As2MgSe4 in Fd-3m by ML-r2SCAN+rVV10 => P-wave velocity VP 4.11 km s⁻¹
U2Ni21B6 in Fm-3m by ML-r2SCAN => P-wave velocity VP 5.82 km s⁻¹